Estimates, from a fitted model

For each compound: ML-estimated volume per atom [Å³]; ML-estimated highest Γ-point phonon frequency [cm⁻¹]; ML-estimated thermal conductivity κ [W/(cm K)]
SmEu₇Ti₃Mo₂O₂₄, 12.52 816 0.0245
SmGdSi, 26.3 234 0.0460
HoH₆C₂SeCl₃, 15.32 3091 0.0109
FeGa₃Yb, 17.08 266 0.114
ZrCo0.25Ni0.75, 16.51 239 0.137
VFe₂Se₂ClS₈ (#4), 21.7 529 0.0196
Li₂Mg₂Pt₂O₇, 10.42 641 0.053
Ti6MnH4N2Cl2, 11.20 1181 0.056
AgBiPdSe3, 23.5 213 0.00437
MgIr(BO₃)₂, 9.12 1283 0.113
Tl₄Cr₅CdHg₂O₂₀, 16.28 945 0.0147
Co₂SeV, 12.87 267 0.116
Mg₄Rh, 19.56 324 0.317
Y₂Te₅O₁₃ (#2), 14.97 798 0.0154
Fe₂TeCl₂O₃, 17.63 695 0.0188
VFe₂Rh, 12.58 268 0.234
RbGdZn₀.₇₅Hg₀.₂₅Te₃, 34.4 190 0.0072
C₁₈F₄KSr₁₂, 18.78 1711 0.0245
Na₂VFe₀.₇₃Ga₀.₂₇F₇ (#15), 12.81 622 0.0185
ordered Ca₃AlSb₁.₅As₁.₅, 27.0 326 0.0142
K₅CoAgAuO₆, 18.91 659 0.0120
CaCrOF, 13.12 542 0.0391
ZrPt2, 17.01 186 0.143
Ba₄FeAl₂S₆F₄, 21.3 531 0.0146